Q: What does ML-r²SCAN+rVV10 with HSE06 band edges give for Bi<sub>2</sub>S<sub>3</sub> (100) [Pnma] deposited on SiO<sub>2</sub> (01-11) [P3<sub>2</sub>21]?
A: The valence offset (film less substrate) is 2.53 eV.

Q: What does ML-r²SCAN+rVV10 with HSE06 band edges give for Sb<sub>2</sub>S<sub>3</sub> (100) [Pnma] deposited on YOF (0001) [R-3m], fit 3?
A: The valence offset (film less substrate) is 1.78 eV.

Task: estimate the ML-r²SCAN+rVV10 with HSE06 band edges result for NaI (100) [Fm-3m] deposited on BN (0001) [P6<sub>3</sub>/mmc].
Answer: valence offset (film less substrate) 0.77 eV

Q: What does ML-r²SCAN+rVV10 with HSE06 band edges give for C2/c NdNbO4(22-1) on P42/mcm AgTaF6(102) (remark: 4f levels left out)?
A: The valence offset (film less substrate) is 0.02 eV.

Task: estimate the ML-r²SCAN+rVV10 with HSE06 band edges result for GaS (0001) [P6<sub>3</sub>/mmc] deposited on NaScO<sub>2</sub> (10-14) [R-3m].
Answer: valence offset (film less substrate) -0.08 eV

Q: What does ML-r²SCAN+rVV10 with HSE06 band edges give for Li<sub>2</sub>S (110) [Fm-3m] deposited on CuInSe<sub>2</sub> (110) [I-42d], fit 2?
A: The valence offset (film less substrate) is -1.64 eV.

Task: estimate the ML-r²SCAN+rVV10 with HSE06 band edges result for Fm-3m CeO2(111) on P3121 Te(10-10).
Answer: valence offset (film less substrate) -2.56 eV

Q: What does ML-r²SCAN+rVV10 with HSE06 band edges give for Rb<sub>2</sub>CaH<sub>4</sub> (001) [I4/mmm] deposited on BaWO<sub>4</sub> (001) [I4<sub>1</sub>/a]?
A: The valence offset (film less substrate) is 2.28 eV.